Estimates from a network trained on simulations for known or invented materials (not calculations):

ML-r²SCAN run on RhMg2Ca8 (C2/m) finished: unscreened plasma frequency = 2.91 eV
ML-r²SCAN run on Th5CuPIr2Se8 (P3m1) finished: unscreened plasma frequency = 1.83 eV
ML-r²SCAN run on AuAgBa3 (P-1) finished: unscreened plasma frequency = 1.90 eV
ML-r²SCAN, from the Fermi surface run on RuSi (Pm-3m) finished: mean free-carrier plasma frequency ωpl = 5.86 eV
ML-r²SCAN run on CrFeCoSn (F-43m) finished: unscreened plasma frequency = 2.71 eV
ML-r²SCAN run on La3Al4Si2 (C2/m) finished: unscreened plasma frequency = 3.20 eV
ML-r²SCAN run on GeTi2F4 (C2/m) finished: unscreened plasma frequency = 2.01 eV
ML-r²SCAN+rVV10 run on Pt2CrSe2 (P2/c) finished: unscreened plasma frequency = 2.39 eV
ML-r²SCAN run on PdNiCa3 (P21/m) finished: unscreened plasma frequency = 2.80 eV
ML-r²SCAN run on Hf2Mg2C (Pbca) finished: unscreened plasma frequency = 3.14 eV
ML-r²SCAN run on Ti12Ru3Cr (P4/mmm) finished: unscreened plasma frequency = 3.09 eV
ML-r²SCAN run on HfMnNiAl5 (I4mm) finished: unscreened plasma frequency = 3.33 eV